Ru2GeTe (Pmc21, orthorhombic) by ML-r2SCAN => phonon-limited resistivity at 300 K 62 μΩ cm
amorphous Ge16S73Te11 by ML-r2SCAN (remark: a learned potential made the glass) => static dielectric constant 7.2
HfTl2Br5Cl (I4mm, tetragonal) by ML-r²SCAN+rVV10 => mean electron effective mass 1.2 m_e
PtP2 (Pa-3), C on P's site, in the growth that favours it most by ML-r²SCAN with HSE06 band edges (remark: further charges may be stable) => formation energy with Fermi level in mid gap 2.4 eV
PdZn in contact with a-ZrO2, with 2 interfacial O atoms per nm² by ML-r2SCAN (remark: a learned potential made the glass) => unrelaxed work of separation 2.3 J/m²
ZrKRb2TeBrF4 (I4mm, tetragonal) by ML-r2SCAN => predicted band gap 3.5 eV
Bi2Ti4RbKO12 (R3, rhombohedral) by ML-r²SCAN, quasi-harmonic to first order => mean linear thermal expansion at 300 K by r2SCAN 9 10⁻⁶/K
Hf3Zr3TaN8 (hafnium zirconium tantalum nitride) (R-3m, rhombohedral), (20-25)-oriented surface by ML-r2SCAN => surface energy 1.7 J/m2
amorphous LaHfAlOxNy (La:Hf:Al = 43:31:26, O:N = 75:25) by ML-r²SCAN+rVV10 (remark: a learned potential made the glass) => Young's modulus 105 GPa
NaTa3N4 (sodium tantalum nitride) (P63/mmc, hexagonal) by ML-PBEsol => bulk modulus 225 GPa
ScSi2 (scandium silicide) (Cmcm, orthorhombic), (110)-oriented surface by ML-LDA => work function 4.3 eV
ThCrSbO6 (P-31c, trigonal) by ML-r²SCAN+U => mean electron effective mass 2.4 m_e
amorphous Ta62Bi30Ti8 oxide by ML-r2SCAN (remark: a learned potential made the glass) => static dielectric constant 23
Y2UPuO8 (yttrium uranium plutonium oxide) (Pmmm, orthorhombic), neutral oxygen vacancy, O-rich by ML-r2SCAN => formation energy 3.6 eV
Ba0.5Sr0.5Hf0.25Ti0.75O3/LaLuO3 on Ba0.5Ca0.5TiO3(001) by an ML model of a dielectric-dependent hybrid + SOC (remark: this method failed a lab check) => electron barrier from the first layer into the second 3.4 eV
MgAu8Sn2 intermetallic (Immm, orthorhombic), (101)-oriented surface by ML-r2SCAN => surface energy 0.7 J/m2
YCu5 contact to Si(111), with Zn segregated at the interface by ML-r2SCAN => interface energy 0.3 J/m²
LuGdKCsO4 (Pmma, orthorhombic) by ML-r²SCAN+rVV10 => shear modulus 51 GPa
(01-14)-oriented Bi2TeSe5 surface (P-3m1, trigonal) by ML-r²SCAN+rVV10 => surface energy 0.4 J/m2
amorphous Al0.49Si0.32La0.12Ti0.07O1.695 by ML-r²SCAN+rVV10 (remark: a learned potential made the glass) => formation energy -3.2 eV/atom
amorphous Zr0.14Si0.73B0.13 by ML-r2SCAN (remark: a learned potential made the glass) => density 4.3 g/cm³
MgSiO5C (C2, monoclinic) by ML-r2SCAN (remark: without LO-TO splitting) => highest zone-center phonon frequency 1571 cm-1
ReCo5 intermetallic (Pmmn, orthorhombic), Co–Re antisite pair, charge: 0 by ML-r2SCAN => energy to exchange two nearby atoms -0.1 eV
GaAsSb (Sb fraction 0.8125)/InGaAs (In fraction 0.25) heterojunction on GaSb(001) by ML-HSE06 + SOC (remark: this method failed a lab check) => electron barrier from the first layer into the second -0.5 eV
SrGaSn (Pnma) by ML-r²SCAN+rVV10 => plasma frequency 3.3 eV
Ru8Mn (I4/mmm), Mn and Ru on each other's sites, charge: 0 by ML-r2SCAN => energy to exchange two nearby atoms -0.2 eV
Al0.625Ga0.375N/In0.25Al0.125Ga0.625N on GaN(0001) by ML-HSE06 + SOC (remark: this method failed a lab check) => hole barrier from the first layer into the second -0.6 eV
amorphous Zr50Co33Ti17 by ML-r2SCAN (remark: a learned potential made the glass) => formation energy -0.1 eV/atom
Ga5In5Po6Te9 (Pmm2, orthorhombic) by ML-r2SCAN (remark: without LO-TO splitting) => highest zone-center phonon frequency 226 cm-1
BaSr4O5 (barium strontium oxide) (C2/m, monoclinic) by ML-DD-r²SCANH with spin-orbit coupling => predicted band gap 5.6 eV
PtSrSeO6 (P312, trigonal) by ML-r2SCAN => mean electron effective mass 1.8 m_e
Be5CN2 (I-4m2), (332) surface by ML-r2SCAN => ionization energy 4.2 eV